Machine-learning estimates, not calculations

When Im-3m Nb(111) on Fm-3m Ir(110) is calculated with ML-r2SCAN+rVV10, the work of separation is 6.16 J/m².
We ran ML-r2SCAN+rVV10 on P4/mmm FePt(001) on P42/mnm MgH2(101) (remark: this method failed a lab check: work of separation) and found that its work of separation is 2.56 J/m².
When ZrSiSe(001) on BaSiF$_6$(10$\bar{1}$0) is calculated with ML-r2SCAN+rVV10 (remark: this method failed a lab check: work of separation), the work of separation is 0.25 J/m².
We ran ML-r2SCAN+rVV10 on I4/mmm TiAl3(101) on Pm-3m TmMg(100) and found that its work of separation is 2.86 J/m².
When FeAl$_3$Si$_2$(001) on CuAl(001) is calculated with ML-r2SCAN+rVV10, the work of separation is 3.04 J/m².
We ran ML-r2SCAN+rVV10 on C2/m CoGe(001) on Pnma SrHfO3(010) (remark: this method failed a lab check: work of separation) and found that its work of separation is 1.78 J/m².
We ran ML-r2SCAN+rVV10 on TbHg(111) on PtIn$_2$(111) and found that its work of separation is 2.15 J/m².
We ran ML-r2SCAN+rVV10 on Fm-3m HfN(100) on P63/mmc LiO(10-12) (remark: this method failed a lab check: work of separation) and found that its work of separation is 7.1 J/m².
We ran ML-r2SCAN+rVV10 on Cu(110) on Ta$_3$Al$_2$C(110) and found that its work of separation is 3.95 J/m².
We ran ML-r2SCAN+rVV10 on Cu$_3$Ge(001) on SrZn$_2$P$_2$(10$\bar{1}$1) (remark: this method failed a lab check: work of separation) and found that its work of separation is 1.17 J/m².
We ran ML-r2SCAN+rVV10 on C-terminated Ti$_3$AlC(111) covered by Au(001) (remark: this method has passed no lab check, and failed one on pairs that react) and found that its work of separation is 3.01 J/m².
When I4/mmm Sr2TiO4(001) on Pm-3m KMgF3(100) is calculated with ML-r2SCAN+rVV10, the work of separation is 1.98 J/m².
We ran ML-r2SCAN+rVV10 on BaCu$_2$S$_2$(001) on SrMg$_2$Bi$_2$(0001) and found that its work of separation is 1.18 J/m².
We ran ML-r2SCAN+rVV10 on LiGaO$_2$(100) covered by Co(0001) (remark: this method failed a lab check: a work of adhesion's change between two substrates) and found that its work of separation is 1.81 J/m².
When C2/m NbTe2(20-1) on I4/mcm Ni2B(211) is calculated with ML-r2SCAN+rVV10, the work of separation is 1.34 J/m².
We ran ML-r2SCAN+rVV10 on TaB(111) on In(110) and found that its work of separation is 2.4 J/m².
We ran ML-r2SCAN+rVV10 on Fd-3m ZnAl2O4(110) on Pnma NdScO3(100) and found that its work of separation is 3 J/m².
When Pm-3m SrMg(100) on P21/c HfO2(10-1) is calculated with ML-r2SCAN+rVV10 (remark: this method failed a lab check: work of separation), the work of separation is 1.28 J/m².
We ran ML-r2SCAN+rVV10 on P63/mmc Mg(10-10) on P-3m1 SiTe2(0001) and found that its work of separation is 1.19 J/m².
We ran ML-r2SCAN+rVV10 on MoGe$_2$(100) on HfGeO$_4$(001) (remark: this method failed a lab check: work of separation) and found that its work of separation is 0.66 J/m².
We ran ML-r2SCAN+rVV10 on NiSb(10$\bar{1}$1) on AgAlTe$_2$(103) (remark: this method failed a lab check: work of separation) and found that its work of separation is 1.31 J/m².
When Fd-3m Ti2C(111) on P63/mmc Tb(0001) is calculated with ML-r2SCAN+rVV10, the work of separation is 3.41 J/m².
We ran ML-r2SCAN+rVV10 on GaN(11$\bar{2}$0) covered by Nb(110) (remark: this method failed its lab check) and found that its work of separation is 3.01 J/m².
We ran ML-r2SCAN+rVV10 on Ti(10$\bar{1}$1) on TiGa$_3$(112) and found that its work of separation is 3.68 J/m².